At the ML-r2SCAN+rVV10 level, a cubic Ir (110)/rhombohedral AgScO2 (01-12) junction (remark: this method failed a lab check) shows a work of separation per unit area of 1.97 J m-2.